Machine-learning estimates, not calculations

Within ML-r²SCAN+rVV10, ilmenite-type CaSnO3 (01-12) with a hexagonal GaN (10-10) overlayer is found to have a work of separation W_sep of 1.39 J/m2.
Be (0001) bonded to Nb-terminated Nb2AlC (0001) was studied in ML-r²SCAN+rVV10 (remark: this method has passed no lab check, and failed one on pairs that react), where its work of separation W_sep equals 4.56 J/m2.
Within ML-r²SCAN+rVV10, MoSe2 (0001) with an InAs (111)A overlayer is found to have a work of separation W_sep of 0.3 J/m2.
Pd13Te3 (111) with an Au (111) overlayer was studied in ML-r²SCAN+rVV10, where its work of separation W_sep equals 2.64 J/m2.
Within ML-r²SCAN+rVV10, AgGaSe2 (110) with a Nd2O2Se (0001) overlayer is found to have a work of separation W_sep of 0.55 J/m2.
FeSi (100) with a Li (100) overlayer was studied in ML-r²SCAN+rVV10 (remark: this method failed a lab check: work of separation), where its work of separation W_sep equals 2.26 J/m2.
ScPd3 (110) with a HoHg (100) overlayer was studied in ML-r²SCAN+rVV10, where its work of separation W_sep equals 3.73 J/m2.
Within ML-r²SCAN+rVV10, Pm-3m ZrRh3(100) on P6/mmm SrPd5(0001) is found to have a work of separation W_sep of 4.43 J/m2.
P42/mnm MgH2(100) on P2/c Lu2WO6(001) was studied in ML-r²SCAN+rVV10, where its work of separation W_sep equals 1.73 J/m2.
Fe (110) bonded to Si-terminated Mo5Si3 (110) was studied in ML-r²SCAN+rVV10 (remark: this method has passed no lab check, and failed one on pairs that react), where its work of separation W_sep equals 4.54 J/m2.
Within ML-r²SCAN+rVV10, Ce (001) bonded to MgO (001) (remark: this method failed a lab check: a work of adhesion's change between two substrates) is found to have a work of separation W_sep of 0.77 J/m2.
Ru (0001) with an Ir4Si5 (100) overlayer was studied in ML-r²SCAN+rVV10, where its work of separation W_sep equals 3.71 J/m2.
Within ML-r²SCAN+rVV10, Cu3Au (111) with a CoSn (0001) overlayer is found to have a work of separation W_sep of 3.39 J/m2.
CoAl (110) with a MnPt (001) overlayer was studied in ML-r²SCAN+rVV10, where its work of separation W_sep equals 4.11 J/m2.
Within ML-r²SCAN+rVV10, WN (0001) with a NbSi2 (10-11) overlayer is found to have a work of separation W_sep of 5.09 J/m2.
NiAl (110) with a Ta5B6 (010) overlayer was studied in ML-r²SCAN+rVV10, where its work of separation W_sep equals 4.73 J/m2.
Fd-3m Ge(110) on R-3m NaInS2(10-14) was studied in ML-r²SCAN+rVV10, where its work of separation W_sep equals 0.61 J/m2.
Within ML-r²SCAN+rVV10, GeS (100) with a Cr3C2 (100) overlayer (remark: this method failed a lab check: work of separation) is found to have a work of separation W_sep of 2.57 J/m2.
P-1 HfZrO4(001) [baddeleyite (001)] on Fm-3m ZrO2(110) was studied in ML-r²SCAN+rVV10, where its work of separation W_sep equals 2.21 J/m2.
Within ML-r²SCAN+rVV10, PrH2 (110) with an Ag2F (10-10) overlayer is found to have a work of separation W_sep of 2.49 J/m2.
ferroelectric orthorhombic ZrO2 (110) with a ZrSiS (001) overlayer was studied in ML-r²SCAN+rVV10 (remark: this method failed a lab check: work of separation), where its work of separation W_sep equals 0.51 J/m2.
V (110) bonded to Zr-terminated SrZrO3 (010) was studied in ML-r²SCAN+rVV10 (remark: this method failed a lab check: a work of adhesion's change between two substrates), where its work of separation W_sep equals 2.1 J/m2.
Ba3P4 (010) with a Be (0001) overlayer was studied in ML-r²SCAN+rVV10 (remark: this method failed a lab check: work of separation), where its work of separation W_sep equals 1.16 J/m2.
Within ML-r²SCAN+rVV10, Fm-3m Co2MnSi(111) on Fm-3m Rb2PbCl6(110) (remark: this method failed a lab check: work of separation) is found to have a work of separation W_sep of 1.88 J/m2.